Estimated by a model fitted to DFT

Hf(0001) on Pt-ended PtCoO2(0001) (delafossite structure) by estimated r2SCAN+rVV10 (remark: this method has passed no lab check, and failed one on pairs that react) => W$_{sep}$ 7.2 J/m²
Pd$_3$S (111) on Ta$_5$B$_6$ (010) by estimated r2SCAN+rVV10 => W$_{sep}$ 4.6 J/m²